Estimated by a model fitted to DFT

We ran ML-HSE06 on a defect pair of an interstitial fluorine atom and an aluminum dopant on a silicon site in 3C-SiC and found that its complex binding energy for (Al_Si-F_i)′′ from Al_Si′ + F_i′ (positive if bound) is -0.29 eV.
We ran ML-estimated HSE06 on a defect pair of a lanthanum dopant on a hafnium site and an indium dopant on a hafnium site in monoclinic HfO2 (space group P21/c) (remark: shallow levels aren't counted) and found that its charge-state transition level (0/+) referenced to the VBM is 0.35 eV.
We ran ML-predicted HSE06 on C on O's site next to Mn on Ga's site in β-Ga2O3 (space group C2/m) and found that its complex binding energy for (C_O-Mn_Ga)^× from C_O^× + Mn_Ga^× (positive if bound) is 0.36 eV.
We ran ML-HSE06 on C on Si's site next to Nb on Si's site in alpha-quartz SiO2 (space group P3221) (remark: shallow levels aren't counted) and found that its charge-state transition level (0/+) referenced to the VBM is 4.23 eV.
When a defect pair of an indium dopant on a hafnium site and a boron dopant on a hafnium site in HfZrO4 (space group Pc) (compositionally ordered alloy) is calculated with ML-HSE06, the complex binding energy for (B_Hf-In_Hf)′′ from B_Hf′ + In_Hf′ (positive if bound) is 0.16 eV.
We ran ML-estimated HSE06 on a defect pair of an yttrium dopant on an aluminum site and an arsenic dopant on an aluminum site in wurtzite AlN and found that its complex binding energy for (As_Al-Y_Al)^•• from As_Al^•• + Y_Al^× (positive if bound) is 0.19 eV.
When La on In's site next to Mg on Ga's site in InGaZnO4 (space group P2/m) (an ordered alloy) is calculated with ML-estimated HSE06, the complex binding energy for neutral pair from neutral constituents (positive if bound) is 0.16 eV.
We ran ML-estimated HSE06 on Sb migration by the interstitial mechanism in SnO2 (space group P42/mnm) (rutile, charge -1) and found that its migration barrier is 0.74 eV.
When Al_i migration in monoclinic ZrO2 (charge state +3) is calculated with estimated HSE06, the migration barrier is 2.25 eV.
We ran surrogate HSE06 on a defect pair of an interstitial lithium atom and a tin dopant on an aluminum site in zinc-blende AlAs (space group F-43m) and found that its complex binding energy for (Sn_Al-Li_i)^•• from Sn_Al^• + Li_i^• (positive if bound) is -0.35 eV.
We ran ML-predicted HSE06 on a defect pair of a manganese dopant on a gallium site and a magnesium dopant on a gallium site in ZB GaAs and found that its complex binding energy for (Mg_Ga-Mn_Ga)^× from Mg_Ga′ + Mn_Ga^• (positive if bound) is 0.31 eV.
When a defect pair of a tungsten dopant on an aluminum site and an antimony dopant on an aluminum site in sapphire (Al2O3) is calculated with ML-HSE06 (remark: shallow levels aren't counted), the charge-state transition level (3-/2-) referenced to the VBM is 7.27 eV.
We ran ML-estimated HSE06 on a defect pair of a substitutional zinc impurity and a substitutional arsenic impurity in alpha-Ge and found that its complex binding energy for (As_Ge-Zn_Ge)′ from As_Ge^• + Zn_Ge′′ (positive if bound) is 0.87 eV.
When a defect pair of an interstitial iron atom and a beryllium dopant on an indium site in bixbyite In2O3 (space group Ia-3) is calculated with estimated HSE06, the complex binding energy for (Be_In-Fe_i)^× from Be_In′ + Fe_i^• (positive if bound) is 1.3 eV.
We ran estimated HSE06 on a defect pair of an interstitial nickel atom and a germanium dopant on an yttrium site in bixbyite Y2O3 (remark: shallow levels aren't counted) and found that its charge-state transition level (2+/3+) referenced to the VBM is 1.68 eV.
When diffusion of the N_P-V_P complex in zinc-blende GaP (charge state +3) is calculated with ML-predicted r2SCAN, the migration barrier is 2.2 eV.